* CuSnAsN4 in Imma: ML-r2SCAN+SOC valence-band spin-splitting constant 0.0000 eV Å